Machine-learning estimates, not calculations

compound  theory  work of separation [J/m²]
hexagonal V2AlC(0001)/hexagonal Nb5N6(0001)  surrogate r²SCAN+rVV10  2.24